Crystal  Symmetry  Theory  Birefringence at 589 nm
CrSnAsO₆  #102  ML-r2SCAN+U shifted to the HSE06 gap  0.114